Estimates, from a fitted model

ML-estimated electrical resistivity ρ [μΩ-cm]
Li0.9Ni0.1C6: 6.4
Ba2AgGe3: 132
Ni3O: 36.1
Ta2Mn: 50
CaSb2Pd2: 26.1
CrPd5As: 55
MgZn3: 13.3
CaGe2Ir: 110
RbAlGe: 166
GdSi4Pt9: 92
Ta0.92Zr0.08N [Fm-3m, #225]: 63
Gd4NiP: 207
Ba3MoBi3: 207